Machine-learning estimates, not calculations

When FeSe2(001) covered by BaPdS2(110) is calculated with ML-predicted r²SCAN+rVV10, the work of separation is 0.71 J/m².
When ZrNi3(10-11) covered by Ag3Sn(100) is calculated with ML-predicted r²SCAN+rVV10, the work of separation is 3.18 J/m².
When SrCu2O2(100) covered by Ta3N5(110) is calculated with ML-predicted r²SCAN+rVV10, the work of separation is 1.53 J/m².
When SrY2O4(001) covered by MgCN2(01-12) is calculated with ML-predicted r²SCAN+rVV10, the work of separation is 1.12 J/m².